Surrogate-model predictions

- α-quartz SiO2, nearest-neighbor pair of an O interstitial and K at a Si site: ML-estimated HSE06 (remark: shallow levels aren't counted) -1/-2 level relative to the VBM 3.73 eV
- MgO [Fm-3m], Ge_Mg-C_i pair: estimated HSE06 (remark: shallow levels aren't counted) transition level above valence band (+6/+4) 0.61 eV
- wurtzite GaN, nearest-neighbour pair of Mo at a site normally held by Ga and a single C atom replacing Ga: ML-HSE06 (remark: shallow levels aren't counted) energy of the +4/+3 transition above the valence band top 0.5 eV
- litharge-type SnO, complex of Nb in place of one Sn atom and an O interstitial: ML-estimated HSE06 Fermi-level-dependent binding energy at the valence band's top 0.52 eV
- cubic BN, Cr interstitial, q = +2: ML-estimated HSE06 rate-limiting migration barrier 2.45 eV
- ZnS [F-43m], +2 state of interstitial Pt, zinc-blende: surrogate r2SCAN hopping barrier for long-range diffusion 0.93 eV
- Al2O3, substitutional C on the O sublattice diffusing with a O vacancy carrying total charge +2, θ-phase: estimated HSE06 migration energy 2.85 eV
- SiC [F-43m], In substituting C and migrating via a C vacancy in the +1 charge state, 3C: ML-r2SCAN migration barrier 7.11 eV
- monoclinic HfO2, nearest-neighbour configuration of the Ca_Hf substitutional defect and the Br-on-O substitution: surrogate HSE06 (remark: shallow levels aren't counted) -2/-3 level relative to the VBM 5.58 eV
- hexagonal La2O3, Al atom occupying a La site paired with Mo in place of one La atom: ML-estimated HSE06 binding energy for all-neutral constituents 0.22 eV
- AlN, Cl on N moving with a neighbouring V_N in the +1 charge state, wurtzite: ML-estimated r2SCAN migration barrier 4.89 eV
- germanium, one Zn atom in place of a host Ge atom and B at a site normally held by Ge on neighbouring sites: estimated HSE06 binding energy (positive if they attract) (B_Ge(-1) + Zn_Ge(-2) → B_Ge–Zn_Ge(-3)) -0.6 eV